# Estimates from a network trained on simulations for materials that may not exist

Calculations on the potassium chloride (100)/silica(100) (I-42d) interface with ML-r²SCAN+rVV10 (remark: this method failed a lab check) yield a W_sep of 1.0 J/m2. With ML-r2SCAN, we obtain for PdGa on Ga2AsP(110) an interfacial energy per unit area (γ_int) of 1.0 J/m2. With ML-r2SCAN, we obtain for B5Eu2Os3 (C2) a ħω_p of 1.4 eV. With ML-r2SCAN, we obtain for a Be2CeGe2(0 0 1) slab (I4/mmm) a ΔE_H* (r2SCAN) of -0.3 eV. Calculations on W–Y–B–C glass (17 at.% W, 9 at.% Y, 29 at.% B and 45 at.% C) with ML-r2SCAN (remark: a learned potential made the glass; the modulus is about 15% above a fully relaxed glass's) yield a modulus of elasticity of 187 GPa. With ML-r²SCAN+rVV10, we obtain for AlCu2Pt3Te9 (Pmn2_1) an estimated energy band gap of 0.0 eV. With ML-r²SCAN with HSE06 band edges, we obtain for antimony-site molybdenum (Mo_Sb) in CdSb2 (P4_32_12) (optimal growth conditions for forming the defect) (remark: further charges may be stable) a formation energy with the Fermi level at midgap of 3.7 eV. With ML-r2SCAN, we obtain for the PdCu–H-terminated diamond(100) interface an interfacial energy per unit area (γ_int) of 1.6 J/m2. Calculations on Al7Mg3N21Si9 (P-3m1) with ML-r2SCAN yield a κ_L (avg., isotopically pure, 300 K, r2SCAN-BTE) of 65 W/m·K. Calculations on the Rh2Si–6H-SiC(000-1) interface with ML-r²SCAN with HSE06 band edges (remark: this method failed a lab check) yield a Schottky barrier height for electrons of 1.0 eV. With ML-HSE06, we obtain for the (011) surface of BiMnSO6 (C2/c) (from the bulk band edges) an ionization potential of 7.1 eV. Calculations on Al2Ga3Mn3Pt9Ta (P4mm) with ML-r2SCAN yield an estimated energy band gap of 0.0 eV. With ML-r2SCAN, we obtain for a neutral missing vanadium atom (Va_V) in GaRh4VZn2 (P4/mmm) (at the V-rich extreme) a formation enthalpy of 1.8 eV. With ML-HSE06, we obtain for a Ba2O6TeZn(0 0 1) slab (C2/m) (from the bulk band edges) an ionization potential of 5.8 eV. Calculations on amorphous Ti58Al36Ta6 oxide with ML-r²SCAN+rVV10 (remark: a learned potential made the glass) yield an energy of formation of -3.3 eV/atom. Calculations on a SSe3TeZn5(1 0 -1) slab (P2_1) with ML-r2SCAN yield an ionization potential of 5.9 eV. Calculations on I4/mmm Sr3Ti2O7(001) on Fm-3m Ba2MgWO6(100) with ML-r²SCAN+rVV10 with HSE06 band edges yield a valence band offset of Sr3Ti2O7 with respect to Ba2MgWO6 of 0.4 eV. Calculations on Au3Ga6Ge2Zn (Cm) with ML-r2SCAN yield an estimated energy band gap of 0.0 eV. With ML-r²SCAN+rVV10, we obtain for C13H11ClF3NO2 (P-1) a hole effective mass m_p* of 11 mₑ. Calculations on the Cu host with Fe solute at T = 700 K with ML-r2SCAN yield a ΔG_seg (bulk → GB) of -0.1 eV. Calculations on Ge–Sb–Se glass (15 at.% Ge, 16 at.% Sb and 69 at.% Se) with ML-r2SCAN (remark: a learned potential made the glass) yield a static dielectric constant of 13. Calculations on ErSiZn (P6_3mc) with ML-r2SCAN yield a bulk modulus B_0 of 94 GPa. With ML-r²SCAN+rVV10, we obtain for amorphous Bi83C17 oxide (remark: a learned potential made the glass) an energy of formation of -1.4 eV/atom. With ML-r2SCAN, we obtain for SrZr2Pt2 (I4/mmm) a bulk modulus B_0 of 103 GPa.